Approximate values: calculated results with some random noise added.

For an As-on-N substitution (As_N) in AlN (aluminum nitride) (remark: As_N can rearrange into a lower defect; at or just beyond a band edge in HSE06), approximate PBE0 gives the transition level ε(-/0) measured from the VBM as 5.78 eV.
The E(impurity at interface) − E(impurity in bulk Si) obtained with approximate DFT (r2SCAN) for Si₀.₇₅Ge₀.₂₅ on (110) Si with As substitution for either Ge or Si at the interface (areal density 1.19 × 10¹⁴ cm⁻²) (remark: the alloy is an ordered stand-in) is about -0.07 eV.
Approximate r2SCAN+rVV10 with HSE06 band edges electron Schottky barrier for cubic BAs (110) with an α2-Ti₃Al (10-10) overlayer (remark: this method failed a lab check: a barrier's change between two metals on one substrate): about 0.91 eV.
What does approximate DFT (r2SCAN) give for the binding energy ((Cd_Ga–V_Ga)⁰ formed from Cd_Ga⁻ + V_Ga⁺, > 0 is attractive) of Cd on Ga's site next to a vacancy of Ga in wurtzite GaN (P63mc) (remark: Cd_Ga–v_Ga(0) can rearrange into a lower defect; the host may rearrange around Cd_Ga–v_Ga(0); Cd_Ga–v_Ga can rearrange into a lower defect)? about 0.61 eV.
For the work of separation W_sep for hexagonal Tm (0001) on an A15 Nb₃Te (111) substrate, the approximate r2SCAN+rVV10 value is about 3.2 J/m^2.
The approximate HSE06 + spin-orbit coupling number for the valence-band offset (Si₀.₉₃₇₅Ge₀.₀₃₁₂₅Sn₀.₀₃₁₂₅ minus Si₀.₇₁₈₇₅Ge₀.₁₅₆₂₅Sn₀.₁₂₅) of the Si₀.₉₃₇₅Ge₀.₀₃₁₂₅Sn₀.₀₃₁₂₅/Si₀.₇₁₈₇₅Ge₀.₁₅₆₂₅Sn₀.₁₂₅ heterojunction grown on Si₀.₅Ge₀.₅(001) is -0.18 eV.
Entry for the Ge/Si(110) heterojunction with Te on an interfacial Ge or Si site (areal density 1.59 × 10¹⁴ cm⁻²): approximate hybrid DFT (HSE06) energy at the substitutional site in the second Ge atomic layer relative to the main interface site = -0.02 eV.
For the 3D migration energy barrier E_m of Ag migration by the interstitial mechanism in Y2O3 (Ia-3, bixbyite, charge +1), approximate DFT (r2SCAN) yields about 0.32 eV.
As for the Al₀.₂₅Ga₀.₇₅N/GaN(0001) heterojunction with an interfacial P_N defect (areal density 2.85 × 10¹⁴ cm⁻²), the energy with respect to the main interfacial site when replacing nitrogen in the first atomic layer of Al₀.₂₅Ga₀.₇₅N with approximate DFT (r2SCAN) comes out at 0.1 eV.
At the approximate hybrid DFT (HSE06) level, the metastable transition level ε(-/0) measured down from the CBM for a vacancy of S next to interstitial H in zinc-blende ZnS (F-43m) is 1.2 eV.
Turning to Al0.0625Ga0.9375P/Al0.5Ga0.5P on Al0.5Ga0.5P(001), the approximate HSE06 + spin-orbit coupling conduction-band offset (Al₀.₅Ga₀.₅P minus Al₀.₀₆₂₅Ga₀.₉₃₇₅P) amounts to -0.3 eV.
Approximate DFT (r2SCAN) puts the E(impurity at interface) − E(impurity in bulk Ge) for substitutional Mg on Ge or Si sites at the Ge/Si₀.₂₅Ge₀.₇₅(001) interface (areal density 0.79 × 10¹⁴ cm⁻²) (remark: the alloy is an ordered stand-in) at about 0.0 eV.
